| compound | symmetry | system | functional | remark | result |
|---|---|---|---|---|---|
| Fm-3m TiN(100) on P41212 TeO2(101) | - | - | ML-r²SCAN+rVV10 | this method failed a lab check | work per unit area to separate the interface into two free surfaces 1.3 J/m^2 |
| Pb(111) on top of BaO-terminated BaTiO<sub>3</sub>(001) (cubic perovskite type) | - | - | ML-r²SCAN+rVV10 | this method failed a lab check | reversible work per unit area to separate the interface into two free surfaces 0.4 J/m^2 |
| Cu(111)/AgFe<sub>2</sub>AsS<sub>4</sub>(010) (Pmn2<sub>1</sub>) stack | - | - | ML-r²SCAN+rVV10 | this method failed a lab check | work per unit area to separate the interface into two free surfaces 1.5 J/m^2 |
| MnNb | Fd-3m, cubic | Nb/Mn site exchange, charge: 0 | ML-r2SCAN | - | close anti-site pair energy 0.5 eV |